Estimates, from a fitted model

For each compound: ML-estimated energy gap [eV]; ML-estimated bulk modulus [GPa]; ML-estimated enthalpy of formation from the elements [eV atom⁻¹]; ML-estimated Hill shear modulus [GPa]
MgSnAs0.04P1.96: 1.89 62 -0.42 28.2
LiZrNbO5: 3.95 115 -3.1 61
Ge1.98Sn0.02SC: 1.53 40.5 0.05 26.8
Ba0.3Sr2.7BPO3: 2.67 56 -2.6 36.7
Ca0.1Zn1.9MoSeO7: 4.25 40.8 -1.7 20.4
Zn0.93Mg0.07Se: 2.75 63 -0.9 27.1
In6CoS10: 1.64 64 -0.70 25.6
ZrS0.6Se1.4: 1.24 37.0 -1.6 24.7